## Ga2 P1 S5 Se1 Si2 (P2₁, monoclinic)
ML-r2SCAN shifted to the HSE06 gap results
onset of direct absorption at 1 per μm: 2.25 eV

## Ag1 F6 Rb2 Zn1 (I4/mmm, tetragonal)
ML-r2SCAN shifted to the HSE06 gap results
onset of direct absorption at 1 per μm: 2.53 eV

## As2 Cs3 Ga1 (P2₁/c, monoclinic)
ML-r2SCAN+rVV10 shifted to the HSE06 gap results
onset of direct absorption at 1 per μm: 1.77 eV

## C₄H₁₂CuN₁₀O₂ (P2₁/c, monoclinic)
ML-r2SCAN+rVV10 shifted to the HSE06 gap results
onset of direct absorption at 1 per μm: 4.13 eV

## Cu1 S3 Sc1 Sr1 (Cmcm, orthorhombic)
ML-r2SCAN shifted to the HSE06 gap results
onset of direct absorption at 1 per μm: 2.44 eV

## Cd8Si3SnO16 (P3m1)
ML-r2SCAN shifted to the HSE06 gap results
onset of direct absorption at 1 per μm: 3.43 eV

## Na14Mg2O9 (P-3)
ML-r2SCAN shifted to the HSE06 gap results
onset of direct absorption at 1 per μm: 3.42 eV

## TeH₃₉C₂₀N₇O₁₂ (P1, triclinic)
ML-r2SCAN+rVV10 shifted to the HSE06 gap results
onset of direct absorption at 1 per μm: 4.85 eV

## C1 Cd2 Li4 O7 P2 (C2/c, monoclinic)
ML-r2SCAN+rVV10 shifted to the HSE06 gap results
onset of direct absorption at 1 per μm: 4.63 eV

## Cs1 H4 Li1 Zn1 (P2₁/m, monoclinic)
ML-r2SCAN shifted to the HSE06 gap results
onset of direct absorption at 1 per μm: 5.26 eV

## Al1 Ba1 Bi1 O4 (P2₁/m, monoclinic)
ML-r2SCAN shifted to the HSE06 gap results
onset of direct absorption at 1 per μm: 4.39 eV

## Ge2 O14 Sr1 Tb4 Zn3 (P1, triclinic)
ML-r2SCAN shifted to the HSE06 gap results
onset of direct absorption at 1 per μm: 5.13 eV

## Ba4 Bi2 O12 Ta1 Y1 (R3, rhombohedral)
ML-r2SCAN shifted to the HSE06 gap results
onset of direct absorption at 1 per μm: 2.61 eV

## Cr2 K2 Se6 Sn1 (Amm2, orthorhombic)
ML-r2SCAN shifted to the HSE06 gap results
onset of direct absorption at 1 per μm: 2.08 eV

## CaSrMgP2 (Cmc21)
ML-r2SCAN+rVV10 shifted to the HSE06 gap results
onset of direct absorption at 1 per μm: 2.33 eV

## Cl4 K2 Nb1 O2 (C2/m, monoclinic)
ML-r2SCAN+rVV10 shifted to the HSE06 gap results
onset of direct absorption at 1 per μm: 4.16 eV

## In2 Se1 Te2 (Pn3̄m, cubic)
ML-r2SCAN+rVV10 shifted to the HSE06 gap results
onset of direct absorption at 1 per μm: 1.80 eV

## Ag1 Lu1 Se2 (R3̄m, rhombohedral)
ML-r2SCAN+rVV10 shifted to the HSE06 gap results
onset of direct absorption at 1 per μm: 2.93 eV

## Cs1 F8 La1 Ni2 (R3̄, rhombohedral)
ML-r2SCAN+rVV10 shifted to the HSE06 gap results
onset of direct absorption at 1 per μm: 6.45 eV

## BaGeSe2 (Cmcm)
ML-r2SCAN+rVV10 shifted to the HSE06 gap results
onset of direct absorption at 1 per μm: 1.17 eV

## Br2 Cl2 Pt1 (Cmmm, orthorhombic)
ML-r2SCAN+rVV10 shifted to the HSE06 gap results
onset of direct absorption at 1 per μm: 2.04 eV

## Lu2Sn2O7 (Fd-3m)
ML-r2SCAN shifted to the HSE06 gap results
onset of direct absorption at 1 per μm: 4.96 eV

## Gd1 In1 O6 Te1 (P312, trigonal)
ML-r2SCAN shifted to the HSE06 gap results
onset of direct absorption at 1 per μm: 4.95 eV

## Ag2 Br6 Ce1 Cs1 (R3, rhombohedral)
ML-r2SCAN shifted to the HSE06 gap+SOC results
onset of direct absorption at 1 per μm: 3.82 eV

## Ag3 S8 Ti1 Y3 (R3c, rhombohedral)
ML-r2SCAN+rVV10 shifted to the HSE06 gap results
onset of direct absorption at 1 per μm: 1.97 eV

## C4H5N3 (Cmc21)
ML-r2SCAN+rVV10 shifted to the HSE06 gap results
onset of direct absorption at 1 per μm: 6.02 eV

## Br12 Cs1 Ge2 Rb3 (P1̄, triclinic)
ML-r2SCAN+rVV10 shifted to the HSE06 gap results
onset of direct absorption at 1 per μm: 3.02 eV

## Li4Mg3Cl10 (I4/mmm)
ML-r2SCAN+rVV10 shifted to the HSE06 gap results
onset of direct absorption at 1 per μm: 7.02 eV

## RbHgSbBr6 (P312)
ML-r2SCAN+rVV10 shifted to the HSE06 gap results
onset of direct absorption at 1 per μm: 3.21 eV

## Cr1 Cs2 Se2 (Imma, orthorhombic)
ML-r2SCAN+rVV10 shifted to the HSE06 gap results
onset of direct absorption at 1 per μm: 2.33 eV

## Cl8 H2 Mo1 Rb1 (P1̄, triclinic)
ML-r2SCAN+U+rVV10 shifted to the HSE06 gap results
onset of direct absorption at 1 per μm: 1.74 eV

## Ag1 Cd1 La1 P2 (P3m1, trigonal)
ML-r2SCAN shifted to the HSE06 gap results
onset of direct absorption at 1 per μm: 1.65 eV